A fitted model's guesses for real and hypothetical materials (not calculations)

| crystal | symmetry | functional | work function [eV] |
|---|---|---|---|
| SrAg₂(211) surface | No. 74 | ML-r2SCAN | 3.0 |
| VFe₃(001) surface | No. 123 | ML-r2SCAN | 3.9 |